Compound  Symmetry  Theory  Isochoric specific heat at 298 K [J/(g K)]
tetragonal Ba2ZrReO6  #139  ML-r2SCAN+U  0.315
Sr2HfSc2CuSnO10  P21/c  ML-r²SCAN  0.432
tetragonal NbRh3  #139  ML-r²SCAN  0.233
monoclinic SrSnV2WO11  #9  ML-r2SCAN+U  0.445